These calculated values have been blurred a little, so none is exact

rutile TiO2 (space group P42/mnm), complex of the Ga_Ti substitutional defect and substitutional Ga on the Ti site at nearest-neighbour separation by approximate HSE06 (remark: sensitive to the host's soft mode; Ga_Ti–Ga_Ti can rearrange into a lower defect) -> thermodynamic charge transition level (0/-2) from the valence band 0.31 eV
baddeleyite-type HfO2, Ba on Hf's site next to Zr on Hf's site by approximate HSE06 (remark: the host may rearrange around Ba_Hf–Zr_Hf(0); the host may rearrange around Ba_Hf(0)) -> complex binding energy for total charge 0 -0.1 eV
c-Si, Pt_Si-F_i complex by approximate HSE06 (remark: at or just beyond a band edge in HSE06) -> position of the -1/-2 level above the VBM 0.94 eV
SiO2 (space group P3221), vanadium migration by the interstitial mechanism, α-quartz, charge +2, unpaired electrons: 3 by approximate DFT-HSE06 -> E_mig along [0 0 1] 0.11 eV
m-ZrO2, nearest-neighbour configuration of the C-on-O substitution and the C-on-O substitution by approximate HSE06 (remark: a level of C_O–C_O may be missing) -> ε(-2/-4) above the valence band maximum 4.43 eV
wurtzite GaN, nearest-neighbor pair of a N atom at an interstitial site and a N interstitial by approximate HSE06 -> binding energy of the pair in charge state +2 1.57 eV
bulk hexagonal BN, Mg on the B site paired with the B vacancy by approximate HSE06 (remark: Mg_B–v_B(-4) may not be converged; Mg_B–v_B can rearrange into a lower defect; v_B(-3) may not be converged; v_B can rearrange into a lower defect) -> complex binding energy for total charge -4 0.02 eV
theta-Al2O3, fluorine substituting for oxygen by approximate HSE06 -> location of ε(+1/-1) above the valence band edge 5.69 eV
sinoite (Si2N2O), nitrogen substituting for oxygen beside boron replacing a silicon atom by approximate HSE06 -> thermodynamic +1/0 level above the valence band 0.78 eV
β-Si3N4, carbon replacing a silicon atom next to an O_N substitution by approximate HSE06 (remark: some electrons of C_Si–O_N(-3) may be the host's own; the host may rearrange around O_N(-1)) -> pair binding energy at total charge -3 1.65 eV
zinc-blende GaP, single N atom replacing P paired with an interstitial H atom at nearest-neighbour distance by approximate HSE06 -> (0/-1) level measured from the valence band maximum 1.99 eV
LiTaO3 (space group R3c), interstitial Cu in charge state +1, rhombohedral by approximate r2SCAN -> migration barrier (within the (0 0 1) plane) 0.27 eV